formula	space group	case	theory	remark	result
FrAgIBr6	P1	-	ML-r2SCAN+rVV10	-	formation enthalpy -0.55 eV/atom
hexagonal intermetallic Ca₄RhCuZn₂	P6̄m2	(0001) surface	ML-r2SCAN+rVV10	-	work function 2.83 eV
CaAl2C2	P63/mmc	(10-11) surface	ML-DFT-r2SCAN	-	specific surface energy 1.62 J m⁻²
non-crystalline Se-Ge-Te (26 at.% Ge and 21 at.% Te, balance Se)	-	-	ML-r2SCAN with HSE06's shift	a learned potential made the glass; this method failed a lab check	predicted optical band gap (Tauc) 1.25 eV
monoclinic BaLu₃TaIn₂O₁₁	P2₁/m	-	ML-DFT-r2SCAN	without LO-TO splitting	ω_max(Γ) 763 cm^-1
monolayer ZrSe3 on In(001)	-	-	ML-r2SCAN+rVV10 with HSE06 band edges	this method failed a lab check	n-type barrier height 0.38 eV
Pt	-	Si as a dilute alloying solute	ML-DFT-r2SCAN	-	heat of solution ΔH_sol from the pure element -1.40 eV
FrCrSnO4	P21/m	-	ML-DFT-r2SCAN	-	formation enthalpy -1.99 eV/atom
β-Al₀.₅In₀.₅GaO₃–β-(Al₀.₃₇₅Ga₀.₆₂₅)₂O₃ heterointerface, coherently strained to (001)-oriented β-AlGaO₃	-	-	an ML model of a dielectric-dependent hybrid + spin-orbit coupling	this method failed a lab check	conduction band offset of the second layer with respect to the first layer 0.83 eV
AmScO3	Pca21	-	ML-DFT-r2SCAN	-	bulk modulus B0 159 GPa
As₂Te₃(001) covered by LiF(100), lattice match 2	-	-	ML-r2SCAN+rVV10 with HSE06 band edges	-	valence band offset of the film with respect to the substrate -4.65 eV
non-crystalline SiLaON (32.2 at.% Si, 4 at.% La, 51.1 at.% O and 12.8 at.% N)	-	-	ML-DFT-r2SCAN	a learned potential made the glass	ΔE_form -2.56 eV/atom
orthorhombic yttrium palladium germanide (YPd₄Ge₂)	Pnma	(101) surface	an ML model of the study of adsorption in HSE06 (starting from r2SCAN+rVV10's structures)	-	DFT-HSE06 adsorption energy of atomic oxygen -0.33 eV
orthorhombic intermetallic KLi₁₂	Pbca	-	ML-DFT-r2SCAN	-	electron-phonon resistivity at 300 K 14.9 micro-ohm cm
monoclinic KGaP₂S₇	C2	-	ML-DFT-r2SCAN	-	electron band mass 1.35 m0
MgMnTi(SO4)3	Cc	-	ML-r2SCAN+U	-	bulk modulus B0 86 GPa